1. a-(SiO2)0.964(Na2O)0.036: ML-r2SCAN with HSE06's shift (remark: a learned potential made the glass; this method failed a lab check) estimated Tauc-plot optical bandgap 7.56 eV